Properties predicted by machine learning for materials that may not exist:

1. amorphous Si62Ge29Nb5Ta4 oxide: ML-DFT-r2SCAN (remark: a learned potential made the glass) ε_s 4.84
2. a-Ta2O5-SiO2-Al2O3 (molar ratio 43.8:43.8:12.5): ML-DFT-r2SCAN (remark: a learned potential made the glass) ε_s 10.3
3. a-Ta58Si25Se17: ML-DFT-r2SCAN (remark: a learned potential made the glass) ε_s 18.3
4. a-Si0.79Ba0.08B0.07Nb0.06O1.35N0.38: ML-DFT-r2SCAN (remark: a learned potential made the glass) ε_s 6.26
5. a-SnO2-Ga2O3-In2O3-ZnO (molar ratio 57.1:26.5:9.5:6.8): ML-DFT-r2SCAN (remark: a learned potential made the glass) ε_s 13.8
6. a-Zr0.57Hf0.43O0.98N0.68: ML-DFT-r2SCAN (remark: a learned potential made the glass) ε_s 27.0
7. a-Si0.38Mg0.31Y0.19Al0.12O0.82N0.48: ML-DFT-r2SCAN (remark: a learned potential made the glass) ε_s 11.1
8. amorphous Ge28Sb25Si47: ML-DFT-r2SCAN (remark: a learned potential made the glass) ε_s 19.5